# Output of a DFT surrogate for possibly hypothetical materials

We ran ML-PBEsol on hexagonal Hf2N2Po in P6_3/mmc and found that its intrinsic resistivity at 300 K is 35.9 micro-ohm cm.

When TiMn2Rh in P4/nmm is calculated with ML-r²SCAN, the intrinsic resistivity at 300 K is 36.9 micro-ohm cm.

When orthorhombic Nd4As3Te in Cmmm is calculated with ML-r²SCAN, the intrinsic resistivity at 300 K is 22.8 micro-ohm cm.

When cubic LaYZn5Ag2 in Fd-3m is calculated with ML-r²SCAN, the intrinsic resistivity at 300 K is 55 micro-ohm cm.

When trigonal Gd8Dy12Sn5Te9S6 in P3m1 is calculated with ML-r²SCAN, the intrinsic resistivity at 300 K is 56 micro-ohm cm.

We ran ML-PBEsol with spin–orbit coupling on hexagonal YAgF in P6_3mc and found that its intrinsic resistivity at 300 K is 48 micro-ohm cm.

We ran ML-r²SCAN on rhombohedral Y2Zn15Zr2 in R-3m and found that its intrinsic resistivity at 300 K is 31.9 micro-ohm cm.

We ran ML-r²SCAN on trigonal HfZr7SnIr in P-3m1 and found that its intrinsic resistivity at 300 K is 98 micro-ohm cm.

When trigonal LaFeSi3 in P-3 is calculated with ML-r²SCAN, the intrinsic resistivity at 300 K is 70 micro-ohm cm.

When orthorhombic MgSn4N5 in Cmc2_1 is calculated with ML-PBEsol, the intrinsic resistivity at 300 K is 41.3 micro-ohm cm.

When Bi6O8F in R-3 is calculated with ML-r²SCAN, the intrinsic resistivity at 300 K is 123 micro-ohm cm.

We ran ML-r²SCAN on hexagonal Pt2GaSn in P-6m2 and found that its intrinsic resistivity at 300 K is 9.2 micro-ohm cm.

When TmTe in Fm-3m is calculated with ML-r²SCAN, the intrinsic resistivity at 300 K is 47 micro-ohm cm.

We ran ML-PBEsol with spin–orbit coupling on orthorhombic WFe5Pt6 in Cmmm and found that its intrinsic resistivity at 300 K is 16.1 micro-ohm cm.

We ran ML-r²SCAN on orthorhombic La3Rh2Al9 in Immm and found that its intrinsic resistivity at 300 K is 58 micro-ohm cm.

When MgCuSb in F-43m is calculated with ML-r²SCAN, the intrinsic resistivity at 300 K is 22.4 micro-ohm cm.

When monoclinic CoRe2Mo2C in Pm is calculated with ML-r²SCAN, the intrinsic resistivity at 300 K is 58 micro-ohm cm.

When hexagonal Au7Ga3 in P6_3mc is calculated with ML-r²SCAN, the intrinsic resistivity at 300 K is 36.3 micro-ohm cm.

We ran ML-r²SCAN on orthorhombic ordered SrCd0.75Mg0.25 in Cmcm and found that its intrinsic resistivity at 300 K is 35.8 micro-ohm cm.

When tetragonal MgNbGaIr in I4 is calculated with ML-r²SCAN, the intrinsic resistivity at 300 K is 52 micro-ohm cm.

We ran ML-r²SCAN on rhombohedral Na2TaWO6 in R-3 and found that its intrinsic resistivity at 300 K is 15.7 micro-ohm cm.

We ran ML-r²SCAN on monoclinic Ir2Be3Ga in Cm and found that its intrinsic resistivity at 300 K is 18.6 micro-ohm cm.

When hexagonal Ba3Al9AgRu2Pt in P6/mmm is calculated with ML-r²SCAN, the intrinsic resistivity at 300 K is 46.3 micro-ohm cm.

We ran ML-r²SCAN on orthorhombic Sc3P2 in Pnma and found that its intrinsic resistivity at 300 K is 74 micro-ohm cm.